# Learned estimates of DFT results for real and hypothetical materials

Within ML-r²SCAN+rVV10, Er3Cr5Ga2Ge2Sb3 [Pmm2] is found to have a bulk modulus of 82 GPa.